These calculated values have been blurred a little, so none is exact

We ran approximate HSE06 hybrid DFT on Mo migration by the interstitial mechanism in GaN (P63mc) (wurtzite, charge +3, unpaired electrons: 3) (remark: If the spin changes on the way, to 1 unpaired electrons, the barrier in r2SCAN could be as low as 1.70 eV; If the spin changes on the way, to 1 unpaired electrons, the barrier in HSE06 could be as low as 1.93 eV) and found that its migration barrier within the (0 0 1) plane is 2.17 eV.
We ran approximate r2SCAN meta-GGA on migration of the palladium interstitial in bulk 2H-molybdenum(IV) sulfide (net charge 0) and found that its migration barrier within the (0 0 1) plane is 0.76 eV.